Surrogate-model predictions

With ML-r²SCAN+rVV10, we obtain for a film of RuO2(101) [P42/mnm] on LaCuO2(11-20) [R-3m] (remark: this method failed a lab check: work of separation) an interface separation energy of 0.98 J m⁻².
With ML-r²SCAN+rVV10, we obtain for a film of MgTe2(100) [Pa-3] on MnS(100) [Fm-3m] an interface separation energy of 0.49 J m⁻².
Calculations on a film of AuSn(10-10) [P63/mmc] on AlAs(100) [F-43m] with ML-r²SCAN+rVV10 (remark: this method failed a lab check: work of separation) yield an interface separation energy of 1.49 J m⁻².
With ML-r²SCAN+rVV10, we obtain for a film of V2GaC(0001) [P63/mmc] on FePt(001) [P4/mmm] an interface separation energy of 5.58 J m⁻².
Calculations on a film of YPt2(111) [Fd-3m] on MgF2(101) [P42/mnm] with ML-r²SCAN+rVV10 (remark: this method failed a lab check: work of separation) yield an interface separation energy of 1.3 J m⁻².
Calculations on a film of Hf3Ge2(100) [P4/mbm] on Cd2GeAs4(001) [Pnma] with ML-r²SCAN+rVV10 (remark: this method failed a lab check: work of separation) yield an interface separation energy of 2.43 J m⁻².
Calculations on a film of Zr2Si(001) [I4/mcm] on NaI(100) [Fm-3m] with ML-r²SCAN+rVV10 (remark: this method failed a lab check: work of separation) yield an interface separation energy of 0.66 J m⁻².
With ML-r²SCAN+rVV10, we obtain for Fd-3m LaRh2(110) on Fm-3m CoSi2(110) an interface separation energy of 3.87 J m⁻².
Calculations on Fm-3m DyH2(111) on P63/mmc Zr(10-11) with ML-r²SCAN+rVV10 yield an interface separation energy of 2.14 J m⁻².
With ML-r²SCAN+rVV10, we obtain for a film of B6P(0001) [R-3m] on TiO2(101) [I41/amd] an interface separation energy of 2.53 J m⁻².
Calculations on a film of Al(100) [Fm-3m] on TiH2(101) [I4/mmm] with ML-r²SCAN+rVV10 yield an interface separation energy of 1.92 J m⁻².
Calculations on R3m InSe(0001) on Fm-3m CaS(100) with ML-r²SCAN+rVV10 yield an interface separation energy of 0.27 J m⁻².
With ML-r²SCAN+rVV10, we obtain for a film of TaSi2(0001) [P6422] on TaGe2(0001) [P6222] an interface separation energy of 4.66 J m⁻².
With ML-r²SCAN+rVV10, we obtain for a film of Nb(110) [Im-3m] on Co2B(110) [I4/mcm] an interface separation energy of 5.02 J m⁻².
Calculations on a film of TiGe2(010) [Fddd] on GeTe(100) [Fm-3m] with ML-r²SCAN+rVV10 (remark: this method failed a lab check: work of separation) yield an interface separation energy of 0.96 J m⁻².
With ML-r²SCAN+rVV10, we obtain for a film of MgB2(10-11) [P6/mmm] on TlBiTe2(10-14) [R-3m] (remark: this method failed a lab check: work of separation) an interface separation energy of 1.2 J m⁻².